Machine-learning estimates, not calculations

The Li_Hf-H_i pair in monoclinic HfO2 was studied in ML-predicted HSE06 (remark: shallow levels aren't counted), where its position of the -2/-4 level above the VBM equals 5.01 eV.
The 1NN complex of Ta at a site normally held by Si with the C-on-Si substitution in 4H-SiC was studied in ML-estimated HSE06 (remark: shallow levels aren't counted), where its +1/0 ionization level above the VBM equals 2.09 eV.
Within ML-predicted HSE06, a vacancy left by a missing N atom directly beside a single Li interstitial in wurtzite GaN (remark: shallow levels aren't counted) is found to have a ε(+1/0) − E_V of 2.41 eV.
A P_Zr substitution beside gallium replacing a zirconium atom in monoclinic ZrO2 (space group P21/c) was studied in ML-predicted HSE06 (remark: shallow levels aren't counted), where its transition level above valence band (-2/-4) equals 5.04 eV.
Ba on the Zn sublattice paired with the C_Se substitutional defect at nearest-neighbour distance in zinc-blende ZnSe (space group F-43m) was studied in surrogate HSE06 (remark: shallow levels aren't counted), where its thermodynamic charge transition level (0/-1) from the valence band equals 0.75 eV.
A complex of Ge occupying one Y site and Sr substituting for Y at nearest-neighbour separation in bixbyite Y2O3 was studied in estimated HSE06 (remark: shallow levels aren't counted), where its position of the +2/+1 level above the VBM equals 0.43 eV.
Within estimated HSE06, Zn substituting for In and Y substituting for In side by side in bixbyite In2O3 (space group Ia-3) (remark: shallow levels aren't counted) is found to have an energy of the 0/-1 transition above the valence band top of 0.89 eV.
Interstitial Fe and the Cl-on-Si substitution side by side in diamond cubic Si (space group Fd-3m) was studied in estimated HSE06 (remark: shallow levels aren't counted), where its (+1/0) level measured from the valence band maximum equals 0.84 eV.
Within surrogate HSE06, a single Zr atom replacing In as a nearest neighbour of an empty Ga lattice site in InGaZnO4 (space group P2/m) (an ordered alloy) (remark: shallow levels aren't counted) is found to have a transition level above valence band (-1/-2) of 1.37 eV.
A complex of Al on the La site and C in place of one La atom in hexagonal La2O3 was studied in ML-HSE06 (remark: shallow levels aren't counted), where its (+4/+3) level measured from the valence band maximum equals 0.38 eV.
Zn occupying one Ge site with one Ga atom in place of a host Ge atom as its nearest neighbour in diamond-cubic Ge (space group Fd-3m) was studied in surrogate HSE06 (remark: shallow levels aren't counted), where its -2/-3 level, VBM-referenced equals 0.5 eV.
The nearest-neighbour configuration of Ag occupying one Sc site and substitutional N on the O site in bixbyite Sc2O3 was studied in surrogate HSE06 (remark: shallow levels aren't counted), where its transition level above valence band (-1/-2) equals 2.8 eV.
Within estimated HSE06, a single Ba atom replacing Al directly beside an extra H atom between lattice sites in θ-Al2O3 (remark: shallow levels aren't counted) is found to have a +1/0 thermodynamic level (from VBM) of 1.06 eV.
The nearest-neighbour pair of one Sn atom in place of a host Hf atom and W substituting for Si in hafnon, HfSiO4 was studied in ML-HSE06 (remark: shallow levels aren't counted), where its -3/-4 charge-state transition energy above the VBM equals 6.97 eV.
A complex of one Na atom in an interstitial position and the Ti_Si substitutional defect at nearest-neighbour separation in β-Si3N4 was studied in ML-predicted HSE06 (remark: shallow levels aren't counted), where its 0/-1 thermodynamic level (from VBM) equals 4.58 eV.
Within ML-estimated HSE06, the Mn_i defect immediately neighbouring one Hf atom in place of a host Ge atom in SiGe, ordered as zinc blende (the real alloy is random) (remark: shallow levels aren't counted) is found to have a transition level above valence band (+1/0) of 0.87 eV.
An As atom occupying a N site paired with a Mn interstitial in wurtzite AlN (space group P63mc) was studied in surrogate HSE06 (remark: shallow levels aren't counted), where its ε(+4/+3) − E_V equals 0.1 eV.
Within ML-HSE06, a single Be atom replacing Ga and one Cu atom in place of a host Ga atom on neighbouring sites in monoclinic Ga2O3 (remark: shallow levels aren't counted) is found to have a transition level above valence band (0/-1) of 1.47 eV.
A pair made of Te at the As position and vanadium at an interstitial site in zinc-blende gallium arsenide was studied in ML-predicted HSE (remark: shallow levels aren't counted), where its double donor level (2+/+) above Ev equals 0.82 eV.
Within estimated HSE06, substitutional Nb on the Sn sublattice next to interstitial Ni in tetragonal rutile SnO2 (remark: shallow levels aren't counted) is found to have a E(+2/+1) − E_VBM of 2.05 eV.